SiGeSe3 (space group P1, No. 1); ML-r2SCAN+rVV10; magnetic moment: 0.000 μB per atom